Hf2Pd9Ag (P4/mmm) | ML-DFT (r2SCAN) | ρ(300 K) 15.0 micro-ohm cm
YPt2B2C (I4/mmm) | ML-PBEsol+SOC | ρ(300 K) 47 micro-ohm cm
La6RuSb2 (P-62m) | ML-PBEsol+SOC | ρ(300 K) 217 micro-ohm cm
YScB24 (C2/m) | ML-DFT (r2SCAN) | ρ(300 K) 18.1 micro-ohm cm